Estimates, from a fitted model

Columns: ML-estimated shear modulus [GPa]; ML-estimated melting point [K]; ML-estimated thermal conductivity λ [W/(m K)]; ML-estimated average atomic volume [Å^3]
Yb2Ga8Ni: 42 1093 31.0 17.98
NaCoI0.15F2.85: 28 1043 2.07 12.90
CaY6Ge5: 50 2101 2.52 24.4
LiFeF4: 34 961 3.87 11.06
KAgMoO4: 12 985 1.01 16.77
FeZrO3: 66 1933 3.98 11.39
Li2TiNiF8: 36 964 2.04 10.83
Cs2CaY3H13: 20 1019 1.83 15.47
Na2Mg2O3: 53 1691 6.3 12.01
CePSn2: 35 1366 12.5 25.3
K3ErGe2O7: 31 1535 1.94 16.35
BaSm2Al2O7 [#139]: 100 2040 3.42 12.13
Ho2Zr2O7: 90 2556 1.92 13.05
CrTe4Pt2 [#12]: 28 1204 5.7 23.3
Ti2.91Hf0.09Al1.1C1.8: 120 2350 30.8 13.14
Ba5P2.95As0.05FO12: 33 1933 1.71 16.19
CeMg2C2: 58 1738 7.3 15.48
Li5Si: 18 853 7.2 16.04
DyFe1.12Mn0.88: 41 1320 4.21 17.56